Estimates, from a fitted model

# ML-estimated enthalpy of formation ΔH_f [eV/atom]; ML-estimated bulk modulus [GPa]; ML-estimated melting point [kelvin]; ML-estimated shear modulus [GPa]
Be₅Pt₀.₉₅Au₀.₀₅ is -0.42 165 2000 110
NiS₁.₄₄Se₀.₅₆ is -0.40 83 1100 50
TaHI₆ is -0.41 9.3 520 6.1
Gd4Zr3 is -0.10 49.4 1400 25
FeBrO (space group Pmmn) is -1.25 33.4 1000 19
Ce5Si3 is -0.72 51 1600 29
Be(AlH4)2 is -0.03 14.5 470 12
Na₆Sc₂Si₃Cl₂₄ is -1.89 13.6 550 6.1
NaSb(WO4)2 is -2.06 61 1100 29
LuHS is -1.64 98 1900 69
HfAl₀.₄Zn₂.₆ is -0.33 107 1400 59
Ni₈Se₁₅Sn₄ is -0.41 72 1100 27
K3WAsO7 is -2.11 37.6 1100 19
Rb₂KCeCl₆ is -2.44 17.8 1000 8
LaCdI₃Cl₂ is -1.63 20.1 780 10
orthorhombic Li₂S₅ (space group Pnma) is -0.64 20.1 550 11
praseodymium(III) hydride (PrH₃) is -0.60 75 1400 46
AlI₂ is -0.71 10.5 580 5.4
Cd₂SiO₃F₂ is -2.44 97 1400 38
Fe7Si is -0.12 152 1500 79
NiCuO₂ is -1.05 148 1700 61
Te₃Sn₂YSe is -0.77 38.5 1200 19
FeS₁.₂₂₃₆Se₀.₁₀₆₄ is -0.55 49.2 1200 25
N₅Se is 0.76 9.3 260 5.3
Ba3Sm4O9 is -3.47 103 2300 50
In3SbS3 is -0.57 34.4 1100 15
Zr₀.₄₄Y₀.₅₆O₁.₈₉₃ is -3.85 165 2600 90
Gd₂H₂O₃Se is -2.51 80 1400 36
HgTaO₂ is -1.99 94 1500 41
Rh₄C₃ is 0.08 238 1500 77
LiNbAuCl₉ is -1.16 12.5 480 6.7
indium selenobromide (InSeBr) is -0.82 19.9 910 10